Approximate values from a learned model for real and hypothetical materials (not first-principles results):

ML-r2SCAN+rVV10 with HSE06 band edges gives KCl(001) with a Fe(110) overlayer an n-type Schottky barrier of 2.33 eV.
ML-r2SCAN+rVV10 with HSE06 band edges predicts that ZnF2(110) with a Co(0001) overlayer has an n-type Schottky barrier of 1.70 eV.